* Mn5Pt4 (I4/mmm, no. 139): ML-DFT-r2SCAN plasma energy 2.96 eV
* YB2 (10-11)/TeO2 (101) Schottky contact: ML-r²SCAN+rVV10 with HSE06 band edges (remark: this method failed a lab check) Schottky barrier Φn 1.37 eV